| Crystal | Theory | Remark | Result |
|---|---|---|---|
| a-Ga₀.₀₆Ge₀.₁₉Sb₀.₄₄Te₀.₃₁ | ML-r2SCAN+rVV10 | a learned potential made the glass | tensile modulus 30.8 GPa |
| Co(0001) on ScPO4(100) (zircon structure) | ML-r2SCAN+rVV10 with HSE06 band edges | - | n-type Schottky barrier 2.21 eV |